Approximate values from a learned model for real and hypothetical materials (not calculations)

compound	space group	method	result
B8SbAs7	Cm	ML-r2SCAN+rVV10, quasi-harmonic to first order	mean linear thermal expansion at 300 K by r2SCAN 4.3 10⁻⁶/K
NbPt7	Fm-3m	ML-r2SCAN, quasi-harmonic to first order	mean linear thermal expansion at 300 K by r2SCAN 9.2 10⁻⁶/K
Tl2CN2	I4/mmm	ML-r²SCAN	mean linear thermal expansion at 300 K 25.7 ppm/K
CoTi3	Pm-3n	ML-r²SCAN	mean linear thermal expansion at 300 K 8.3 ppm/K
TiZn2WBr2O6	P-1	ML-r²SCAN	mean linear thermal expansion at 300 K 11.2 ppm/K
Hf4Fe6SiOs4Ru	R3m	ML-r2SCAN, quasi-harmonic to first order	mean linear thermal expansion at 300 K by r2SCAN 6.9 10⁻⁶/K
Hg5Te3Se2	C2	ML-r2SCAN+rVV10	mean linear thermal expansion at 300 K 6.8 ppm/K
ruthenium monophosphide	Fm-3m	ML-r2SCAN, quasi-harmonic to first order	mean linear thermal expansion at 300 K by r2SCAN 8.0 10⁻⁶/K
pentalithium aluminate	Pmmn	ML-r2SCAN, quasi-harmonic to first order	mean linear thermal expansion at 300 K by r2SCAN 16.3 10⁻⁶/K
AlIn2N3	Cmc21	ML-r2SCAN, quasi-harmonic to first order	mean linear thermal expansion at 300 K by r2SCAN 3.9 10⁻⁶/K
CrMn2GeS6	R3	ML-r2SCAN+rVV10, quasi-harmonic to first order	mean linear thermal expansion at 300 K by r2SCAN 11.6 10⁻⁶/K
CdCuYSiS4	C2	ML-r²SCAN	mean linear thermal expansion at 300 K 11.2 ppm/K
Si3Pt2O10	P1	ML-r2SCAN, quasi-harmonic to first order	mean linear thermal expansion at 300 K by r2SCAN 4.0 10⁻⁶/K
AmNaK2F6	Fm-3m	ML-r2SCAN, quasi-harmonic to first order	mean linear thermal expansion at 300 K by r2SCAN 26.4 10⁻⁶/K
discandium trisulfide	Fddd	ML-r²SCAN	mean linear thermal expansion at 300 K 11.1 ppm/K
Y5Na2B8	P-31m	ML-r2SCAN, quasi-harmonic to first order	mean linear thermal expansion at 300 K by r2SCAN 12.6 10⁻⁶/K
GaAlTiC	P63mc	ML-r2SCAN, quasi-harmonic to first order	mean linear thermal expansion at 300 K by r2SCAN 9.4 10⁻⁶/K
PtCu2SrK	C2/m	ML-r²SCAN	mean linear thermal expansion at 300 K 18.6 ppm/K
MnAl3N4	Pm	ML-r²SCAN	mean linear thermal expansion at 300 K 3.9 ppm/K
Pt4Ge	Cmcm	ML-r2SCAN, quasi-harmonic to first order	mean linear thermal expansion at 300 K by r2SCAN 10.7 10⁻⁶/K
silver aluminum disulfide	I-42d	ML-r2SCAN+rVV10	mean linear thermal expansion at 300 K 5.8 ppm/K
Zr3Sb	I4/mmm	ML-r2SCAN, quasi-harmonic to first order	mean linear thermal expansion at 300 K by r2SCAN 9.1 10⁻⁶/K
Mg3MnCo4Rh8	C2/m	ML-r2SCAN, quasi-harmonic to first order	mean linear thermal expansion at 300 K by r2SCAN 10.5 10⁻⁶/K
ScB	Cmcm	ML-r²SCAN	mean linear thermal expansion at 300 K 7.9 ppm/K